Estimated by a model fitted to DFT

| Formula | Symmetry | Case | Functional | Remark | Result |
|---|---|---|---|---|---|
| SiGe, ordered as zinc blende (the real alloy is random) | - | C on Si's site next to Cu on Ge's site | ML-predicted HSE06 | - | binding energy (positive if they attract) (C_Si(0) + Cu_Ge(-2) → C_Si–Cu_Ge(-2)) 0.35 eV |
| 2H-WSe2 | - | substitutional Ta on the W site paired with Mo substituting for W at nearest-neighbour distance | ML-predicted HSE06 | - | charge-neutral pair binding energy -0.16 eV |
| alpha-SnO | - | lithium in place of one tin atom paired with a vacancy on the tin site | surrogate HSE06 | - | complex binding energy with E_F at mid-gap -0.19 eV |
| zinc-blende GaAs | - | Ca on Ga's site next to S on As's site | ML-predicted HSE06 | - | binding energy for E_F pinned at the valence band's top 0.82 eV |
| quartz-type GeO2 | - | diffusing B interstitials in charge state +1 | surrogate HSE06 | - | migration energy 1.65 eV |
| bixbyite Y2O3 | - | Ga on the Y sublattice immediately neighbouring S substituting for O | estimated HSE06 | - | energy lowering upon pairing, Ga_Y(0) + S_O(0) → Ga_Y–S_O(0) 1.3 eV |
| hexagonal GaN | - | interstitial Be next to interstitial K | estimated HSE06 | - | charge-neutral pair binding energy -0.11 eV |
| α-Al2O3 | R-3c | nearest-neighbour configuration of the F_O substitutional defect and Nb on the Al sublattice | surrogate HSE06 | - | binding energy (attraction positive) for F_O(-1) + Nb_Al(-2) → F_O–Nb_Al(-3) 2.34 eV |
| hexagonal La2O3 | P-3m1 | Al substituting for La and a single C interstitial side by side | surrogate HSE06 | shallow levels aren't counted | E(+4/+2) − E_VBM 2.84 eV |
| bixbyite In2O3 | - | complex of the Co_i defect and the Cl interstitial at nearest-neighbour separation | ML-predicted HSE06 | - | binding energy (attraction positive) for Cl_i(+1) + Co_i(+1) → Cl_i–Co_i(+2) -0.12 eV |
| antiferrodistortive SrTiO3 | - | complex of a F atom occupying an O site and Y on the Ti site | ML-predicted HSE06 | - | equilibrium binding energy at the host's own trapped hole's level -0.03 eV |
| bulk 2H-WS2 | - | substitutional Mo on the W sublattice beside substitutional C on the S sublattice | ML-HSE06 | shallow levels aren't counted | energy of the 0/-1 transition above the valence band top 0.54 eV |
| beta-Si3N4 | P63/m | Al_Si-Ca_Si pair | estimated HSE06 | shallow levels aren't counted | 0/-1 level relative to the VBM 1.07 eV |
| zinc-blende InP | F-43m | As_In-N_P pair | ML-estimated HSE06 | - | binding energy evaluated at the conduction band's bottom 0.62 eV |
| wurtzite AlN | - | Si at a site normally held by Al and W substituting for Al on neighbouring sites | ML-predicted HSE06 | - | binding energy (positive if they attract) (Si_Al(+1) + W_Al(+2) → Si_Al–W_Al(+3)) -0.98 eV |
| C | Fd-3m | Be_C-Te_C complex | surrogate HSE06 | - | binding energy with pair and constituents neutral 8.22 eV |